Machine-learned estimates follow: all values approximate what the named method would give, and none is a calculation or measurement. Some random noise has been added.

The interface segregation energy (referenced to the dopant inside the semiconductor, negative if the best interface site attracts it) for O at an interstitial site at the Ge(111) face beneath a layer of Sr (fcc) (remark: an idealized interface), according to ML-estimated r2SCAN, is -2.9 eV.
For the N_i defect at the Si(110) face beneath a layer of WB (remark: an idealized interface), ML-estimated r2SCAN gives the interfacial segregation energy as -1.0 eV.
Turning to a single S interstitial placed at the Yb-on-Ge(111) interface (remark: an idealized interface), the ML-estimated r2SCAN segregation energy (best interface site versus semiconductor bulk, negative values favour pile-up) amounts to -4.1 eV.
If you need the dopant segregation energy (best interface site relative to the semiconductor interior, negative if the interface is preferred) for substitutional Zn placed at the TiAl2-on-Ge(001) interface (remark: an idealized interface), ML-estimated r2SCAN gives -1.3 eV.
The value we adopt for the ML-estimated r2SCAN segregation energy (energy change on moving the dopant from inside the semiconductor to its most stable interface site) of one vanadium atom in an interstitial position at the NbGe2/Si(111) interface (remark: an idealized interface) is -3.1 eV.
